# Estimates from a network trained on simulations for possibly hypothetical materials (not simulated directly)

When Ba2Ga2Co2Te7Se3 (C2/m) is calculated with ML-HSE06, the estimated E_gap is 0.84 eV.